## trigonal CaMg2Sb2 (0001)/cubic AlP (110) interface, lattice match 2
ML-r2SCAN+rVV10 with HSE06 band edges results
band offset VBM(film) − VBM(substrate): 1.22 eV